Neural-network predictions for real and hypothetical materials (not calculations):

With ML-r2SCAN meta-GGA, we obtain for orthorhombic Zn$_{6}$Fe$_{12}$Nd (Pmc2$_{1}$) (remark: 4f moments left out) a transport spin polarization P$_{t}$ of 71 %.
With ML-r2SCAN shifted to the HSE06 gap, we obtain for rhombohedral Ti$_{2}$N$_{2}$S (R32) a direct absorption edge (α = 10 μm⁻¹) of 2.22 eV.